Machine-learning estimates, not calculations

fluorite-type calcium fluoride, F-vacancy-assisted migration of F-site As, charge state +1 / estimated r²SCAN / migration barrier: 1.8 eV
orthorhombic disilicon dinitride oxide, Pt hopping between interstitial positions, charge state +2 / estimated r²SCAN / migration barrier: 0.97 eV
rutile titanium dioxide, Ti-vacancy-assisted migration of Ti-site Fe, charge state -4 / ML-estimated r²SCAN / migration barrier: 1.76 eV
hexagonal boron nitride, Pd hopping between interstitial positions, charge state +2 / ML-predicted r²SCAN / migration barrier: 0.39 eV
CdTe in F-43m, La migration by the interstitial mechanism, zinc-blende, charge +3 / ML-estimated r²SCAN / migration barrier: 1.14 eV
diamond-cubic silicon, As hopping between interstitial positions, charge state 0 / estimated r²SCAN / migration barrier: 0.26 eV
zinc-blende ZnSe, Sn hopping between interstitial positions, charge state +4 / ML-estimated r²SCAN / migration barrier: 1.72 eV
wurtzite aluminum nitride, Se hopping between interstitial positions, charge state 0 / ML-estimated r²SCAN / migration barrier: 1.42 eV
monoclinic zirconium dioxide, N hopping between interstitial positions, charge state -1 / estimated r²SCAN / migration barrier: 1.88 eV
α-quartz silica, vanadium hopping between interstitial positions, charge state +1 / estimated r²SCAN / migration barrier: 0.41 eV
zinc-blende ZnTe, Ta hopping between interstitial positions, charge state +1 / estimated r²SCAN / migration barrier: 1.35 eV
Y2O3 in Ia-3, S migration by the interstitial mechanism, bixbyite, charge -2 / estimated HSE06 / migration barrier: 1.6 eV